Surrogate-model predictions

{"compound": "HfZrO4", "space_group": "Pc", "system": "substitutional Na on the Hf sublattice beside F in place of one O atom, an ordered alloy", "method": "estimated HSE06", "binding energy (attraction positive) for F_O(+1) + Na_Hf(-3) → F_O–Na_Hf(-2) [eV]": 1.12}
{"compound": "β-Ga2O3", "system": "Ti-on-Ga substitution and C at a site normally held by Ga on neighbouring sites", "method": "ML-estimated HSE06", "remark": "shallow levels aren't counted", "location of ε(+2/+1) above the valence band edge [eV]": 3.28}
{"compound": "argutite (GeO2)", "system": "C on the Ge site next to Ga substituting for Ge", "method": "ML-HSE06", "remark": "shallow levels aren't counted", "ε(0/-1) above the valence band maximum [eV]": 0.77}
{"compound": "α-quartz SiO2", "system": "Mg on the Si site beside Fe substituting for Si", "method": "surrogate HSE06", "remark": "shallow levels aren't counted", "transition level above valence band (0/-1) [eV]": 2.68}
{"compound": "crystalline InGaZnO4, with Ga and Zn ordered in rows", "system": "V_Ga-Be_i pair", "method": "ML-HSE06", "binding energy of the complex formed via v_Ga(0) + Be_i(+2) → v_Ga–Be_i(+2) [eV]": 1.55}
{"compound": "Al2O3", "system": "vacancy-mediated Si_O (V_O partner) with charge -2, corundum", "method": "ML-estimated r2SCAN", "migration barrier [eV]": 4.97}
{"compound": "4H-SiC", "system": "Cl on Si's site next to interstitial H", "method": "ML-predicted HSE06", "remark": "shallow levels aren't counted", "thermodynamic charge transition level (+2/+1) from the valence band [eV]": 1.43}
{"compound": "2H-WSe2", "space_group": "P63/mmc", "system": "Ta replacing a W atom beside Mo on the W site", "method": "surrogate HSE06", "binding energy (positive if they attract) (Fermi level at the valence band's top) [eV]": -0.16}
{"compound": "cubic BN", "system": "Ca replacing a B atom paired with a Mo atom occupying a B site", "method": "ML-estimated HSE06", "pair binding energy (Ca_B(-1) + Mo_B(-1) → Ca_B–Mo_B(-2)) [eV]": 0.09}
{"compound": "diamond-cubic Ge", "space_group": "Fd-3m", "system": "Pd on Ge's site next to vanadium (V, which isn't a vacancy) on Ge's site", "method": "ML-estimated HSE06", "binding energy (positive if they attract) (Pd_Ge(0) + vanadium_Ge(-1) → Pd_Ge–vanadium_Ge(-1)) [eV]": 0.96}
{"compound": "cubic Y2O3", "space_group": "Ia-3", "system": "Mg_Y-Nb_Y complex", "method": "estimated HSE06", "binding energy of the -1 complex [eV]": 0.14}
{"compound": "litharge-type SnO", "system": "Ga on the Sn sublattice in the first coordination shell of Cu occupying one Sn site", "method": "ML-predicted HSE06", "binding energy at E_F = the valence band's top [eV]": 0.19}
{"compound": "zinc-blende AlAs", "space_group": "F-43m", "system": "tellurium at an arsenic site paired with an extra, interstitial iron atom", "method": "surrogate HSE06", "binding energy (positive if they attract) (between neutral defects) [eV]": 0.11}
{"compound": "SiGe, ordered as zinc blende (the real alloy is random)", "system": "Nb interstitial [0]", "method": "ML-estimated HSE06", "migration barrier [eV]": 2.11}
{"compound": "m-ZrO2", "system": "In on Zr's site next to interstitial H", "method": "ML-predicted HSE06", "remark": "shallow levels aren't counted", "transition level for +1/0 relative to the VBM [eV]": 0.38}
{"compound": "fcc Au", "system": "Zr on Au moving with a neighbouring V_Au", "method": "ML-estimated r2SCAN", "migration energy [eV]": 1.01}